A fitted model's guesses for known or invented materials (not simulated directly).

- NpTlH2Cl8 (P-1, No. 2): ML-HSE06 hybrid DFT predicted bandgap energy 2.4 eV